These calculated values have been blurred a little, so none is exact

HfO2 in Pca21, Al on Hf's site next to a vacancy of O by approximate HSE06 -> binding energy (positive if they attract) (between neutral defects) 3.86 eV